Compound; Theory; Energy per unit interface area [J m⁻²]
InAs (001) with a TiGa3 overlayer; ML-r²SCAN; 0.9